# Values estimated by a neural network for known or invented materials (not first-principles results)

Formula  Method  Remark  Hole barrier from the first layer into the second [eV]
β-(AlₓGa₁₋ₓ)₂O₃ (x = 0.625)/β-Al₀.₅In₀.₂₅Ga₁.₂₅O₃ heterostructure, pseudomorphic on β-Ga₂O₃(001)  an ML model of a dielectric-dependent hybrid+SOC  this method failed a lab check  -0.24
BiAl0.5Sc0.5O3/NaSbO3 on KTaO3(001)  an ML model of a dielectric-dependent hybrid+SOC  this method failed a lab check  1.21
SrGeO₃/LaAlO₃ heterostructure, pseudomorphic on La₀.₅Bi₀.₅Al₀.₇₅Sc₀.₂₅O₃(001)  an ML model of a dielectric-dependent hybrid+SOC  this method failed a lab check  -0.05
SrHfₓTi₁₋ₓO₃ (x = 0.25)/KₓAg₁₋ₓTaO₃ (x = 0.5) heterostructure, pseudomorphic on K₀.₅Na₀.₅Ta₀.₅Nb₀.₅O₃(001)  an ML model of a dielectric-dependent hybrid+SOC  this method failed a lab check  -0.15
β-Al₁.₂₅In₀.₂₅Ga₀.₅O₃/β-(InₓGa₁₋ₓ)₂O₃ (x = 0.125) heterostructure, pseudomorphic on β-Al₀.₇₅Ga₁.₂₅O₃(001)  an ML model of a dielectric-dependent hybrid+SOC  this method failed a lab check  -0.24
NaSbO₃/AgSbO₃ heterostructure, pseudomorphic on K₀.₅Ag₀.₅NbO₃(001)  an ML model of a dielectric-dependent hybrid+SOC  this method failed a lab check  -1.21
β-Ga₂O₃/β-(AlₓGa₁₋ₓ)₂O₃ (x = 0.75) heterostructure, pseudomorphic on β-Ga₂O₃(001)  an ML model of a dielectric-dependent hybrid+SOC  this method failed a lab check  0.28
Ba0.5Sr0.5HfO3/SrTiO3 on Ba0.5Sr0.5TiO3(001)  an ML model of a dielectric-dependent hybrid+SOC  this method failed a lab check  -0.70